{"formula": "Nd2 P3 Pd3", "sg": "Immm", "xc": "ML-r2SCAN", "reflectance (633 nm) [%]": 43.3}
{"formula": "Co1 Fe1 Rh1 V1", "sg": "Pmmm", "xc": "ML-r2SCAN", "reflectance (633 nm) [%]": 65.3}
{"formula": "Rh3InSn2", "sg": "Cmcm", "xc": "ML-r2SCAN", "reflectance (633 nm) [%]": 55.7}
{"formula": "Ni1 Ru1 Se4", "sg": "P21/c", "xc": "ML-r2SCAN", "reflectance (633 nm) [%]": 45.5}
{"formula": "LaC", "sg": "Pnma", "xc": "ML-r2SCAN", "reflectance (633 nm) [%]": 42.7}
{"formula": "Ge6 Y1", "sg": "Cmcm", "xc": "ML-r2SCAN", "reflectance (633 nm) [%]": 64.8}
{"formula": "Ca2 Sb1 Sc1", "sg": "Pbcn", "xc": "ML-r2SCAN", "reflectance (633 nm) [%]": 36.7}
{"formula": "Li1 Mg12 Y4", "sg": "Im-3m", "xc": "ML-r2SCAN", "reflectance (633 nm) [%]": 63.8}
{"formula": "Ga2Cu4Ni5Sn2Pt", "sg": "P63/mmc", "xc": "ML-r2SCAN", "reflectance (633 nm) [%]": 56.9}
{"formula": "Ca1 N1 Sr1", "sg": "P3m1", "xc": "ML-r2SCAN+rVV10", "reflectance (633 nm) [%]": 18.3}
{"formula": "Ag1 As1 In3", "sg": "P21/m", "xc": "ML-r2SCAN+rVV10", "reflectance (633 nm) [%]": 65.7}
{"formula": "Cu1 In3 Pd12", "sg": "P4/mmm", "xc": "ML-r2SCAN", "reflectance (633 nm) [%]": 63.7}
{"formula": "Cu3 Ge2 Sb5", "sg": "R-3m", "xc": "ML-r2SCAN+rVV10", "reflectance (633 nm) [%]": 75.1}
{"formula": "Au3 Cu1 Fe1", "sg": "P21/m", "xc": "ML-r2SCAN", "reflectance (633 nm) [%]": 66.6}
{"formula": "Ho6Ge3TeSe2", "sg": "C2/m", "xc": "ML-r2SCAN+rVV10", "reflectance (633 nm) [%]": 37.5}
{"formula": "DyMo6S8 Chevrel phase", "xc": "ML-r2SCAN", "reflectance (633 nm) [%]": 44.6}
{"formula": "MoPt6In", "sg": "P4/mmm", "xc": "ML-r2SCAN", "reflectance (633 nm) [%]": 62.7}
{"formula": "Mn3PdLa2In3", "sg": "P-62m", "xc": "ML-r2SCAN", "reflectance (633 nm) [%]": 55.5}
{"formula": "FeAgAl", "sg": "P4/nmm", "xc": "ML-r2SCAN", "reflectance (633 nm) [%]": 57.0}
{"formula": "Cr3 Ga14 Y4 Zn2", "sg": "C2/m", "xc": "ML-r2SCAN", "reflectance (633 nm) [%]": 58.6}
{"formula": "Ca1 Ni1 Pt4", "sg": "Cmmm", "xc": "ML-r2SCAN", "reflectance (633 nm) [%]": 65.9}
{"formula": "Ag1 Mg1 S2", "sg": "P4/mmm", "xc": "ML-r2SCAN", "reflectance (633 nm) [%]": 40.9}
{"formula": "beta-Ti6Sn5", "xc": "ML-r2SCAN", "reflectance (633 nm) [%]": 50.3}
{"formula": "Ho2 Ir3 Pb1 Sn1", "sg": "Fm-3m", "xc": "ML-r2SCAN", "reflectance (633 nm) [%]": 51.6}